ML estimates (not first-principles results):

## Al0.1875In0.8125P/Al0.4375Ga0.5625As0.0625Sb0.9375 interface, coherently strained to (001)-oriented InP
ML-HSE06 + SOC results
remark: this method failed a lab check
CBO (Al0.4375Ga0.5625As0.0625Sb0.9375 − In0.8125Al0.1875P): 0.4 eV

## Ca11Ga27Cu12Ni4 (R-3m)
ML-r²SCAN results
predicted electronic band gap: 0.0 eV

## single-layer GaTe on a Cd(0001) electrode
ML-r2SCAN+rVV10 results
rigid work of separation: 0.3 J/m^2

## Ba3C2O7 (No. 139)
ML-r2SCAN+rVV10 results
direction-averaged phonon thermal conductivity of the isotopically pure crystal at 300 K from the Boltzmann transport equation with r2SCAN: 2.1 W/m·K